Machine-learning estimates for real and hypothetical materials (not calculations):

Task: estimate the ML-r2SCAN+rVV10 result for Pd(111) bonded to TaN-terminated TaN(11$\bar{2}$1) (ε-TaN type) (remark: this method failed a lab check).
Answer: interface separation energy 3.58 J/m^2

Task: estimate the ML-r2SCAN+rVV10 result for Pt(111) bonded to β-NaFeO2-structured MgSiN$_2$(100) (remark: this method failed a lab check).
Answer: interface separation energy 2.58 J/m^2

Task: estimate the ML-r2SCAN+rVV10 result for Al(001) bonded to tungsten carbide-structured MoC(10$\bar{1}$0) (remark: this method failed a lab check).
Answer: interface separation energy 3.70 J/m^2

Q: What does ML-r2SCAN+rVV10 give for Cd(0001) bonded to Sr-terminated orthorhombic perovskite-structured SrHfO$_3$(010) (remark: this method failed a lab check)?
A: The interface separation energy is 0.66 J/m^2.

Task: estimate the ML-r2SCAN+rVV10 result for K(110) bonded to fluorite-structured CdF$_2$(110) (remark: this method failed a lab check).
Answer: interface separation energy 1.37 J/m^2

Task: estimate the ML-r2SCAN+rVV10 result for Ir(111) on TiSi-ended Ti5Si3(0001) (Mn5Si3 structure) (remark: this method failed a lab check).
Answer: interface separation energy 5.00 J/m^2

Task: estimate the ML-r2SCAN+rVV10 result for La(111) bonded to Fe2P-structured Pd$_2$Si(0001) (remark: this method failed a lab check).
Answer: interface separation energy 3.04 J/m^2

Task: estimate the ML-r2SCAN+rVV10 result for TiN(001) bonded to rutile-structured RuO$_2$(101) (remark: this method failed a lab check).
Answer: interface separation energy 2.64 J/m^2

Q: What does ML-r2SCAN+rVV10 give for Ni(111) on WB(112) (α-MoB structure) (remark: this method failed a lab check)?
A: The interface separation energy is 4.52 J/m^2.

Task: estimate the ML-r2SCAN+rVV10 result for Ni(001) on VSi-ended V3Si(001) (A15 structure) (remark: this method failed a lab check).
Answer: interface separation energy 4.93 J/m^2

Task: estimate the ML-r2SCAN+rVV10 result for Ta(110) bonded to ζ-Fe2N-structured Mo$_2$C(101) (remark: this method failed a lab check).
Answer: interface separation energy 4.95 J/m^2

Task: estimate the ML-r2SCAN+rVV10 result for Ga(010) bonded to trigonal boria-structured B$_2$O$_3$(01$\bar{1}$1) (remark: this method failed a lab check).
Answer: interface separation energy 0.19 J/m^2

Q: What does ML-r2SCAN+rVV10 give for Ru(0001) bonded to La-terminated X1 oxyorthosilicate-structured La$_2$SiO$_5$(010) (remark: this method failed a lab check)?
A: The interface separation energy is 1.18 J/m^2.

Task: estimate the ML-r2SCAN+rVV10 result for CoAl(110) bonded to sinoite-structured Si$_2$N$_2$O(110) (remark: this method failed a lab check).
Answer: interface separation energy 1.95 J/m^2

Q: What does ML-r2SCAN+rVV10 give for Ga(010) bonded to B-terminated aluminium diboride-structured NbB$_2$(0001) (remark: this method failed a lab check)?
A: The interface separation energy is 2.37 J/m^2.

Q: What does ML-r2SCAN+rVV10 give for CuPd(110) bonded to Si-terminated FeSi-structured CoSi(111) (remark: this method failed a lab check)?
A: The interface separation energy is 3.49 J/m^2.